# Neural-network predictions for materials that may not exist (not simulated directly)

When monoclinic XeF4(11-1)/tetragonal InGaP2(100) [zincblende (110)] is calculated with ML-r2SCAN+rVV10, the interface dipole is 1.9 eV. When CaAu2Zn6 in P4/mmm is calculated with ML-r2SCAN meta-GGA, the interband ε2 (2 eV) is 20.